Surrogate-model predictions for materials that may not exist (not first-principles results):

crystal; space group; theory; remark; result
ErGa2 on β-Ga2O3(100); -; ML-r2SCAN with HSE06 band edges; "this method failed a lab check; 4f levels left out"; electron barrier -0.01 eV
interface between LaSn3 and BeTe(001); -; ML-r2SCAN meta-GGA; -; interface energy -0.35 J/m²
Mg2Mn6Al3Zn10Ir7; C2; ML-r2SCAN meta-GGA; -; estimated band gap 0.00 eV
largely disordered TaY on amorphous HfSiO4; -; ML-r2SCAN meta-GGA; a learned potential made the glass; unrelaxed work of separation 3.51 J/m²